Machine-learning estimates, not calculations

MgO2H2(0001) (P-3m1) deposited on indium monoselenide (0001) (P6_3/mmc) / surrogate r²SCAN+rVV10 / work of separation per unit area: 0.21 J/m^2
Fm-3m NbN(100) on P63/mmc Os(0001) / surrogate r²SCAN+rVV10 / work of separation per unit area: 3.75 J/m^2
YZn(110) (Pm-3m) deposited on gallium nitride (110) (F-43m) / surrogate r²SCAN+rVV10 (remark: this method failed a lab check: work of separation) / work of separation per unit area: 2.42 J/m^2
lithium(110) (Im-3m) deposited on YGa2(10-11) (P6/mmm) / surrogate r²SCAN+rVV10 / work of separation per unit area: 1.67 J/m^2